# Output of a DFT surrogate

Sr3P4 (110) [Fdd2] on top of SrZn2As2 (0001) [P-3m1] / ML-r²SCAN+rVV10 with HSE06 band edges / electron barrier from SrZn2As2 into Sr3P4: -0.09 eV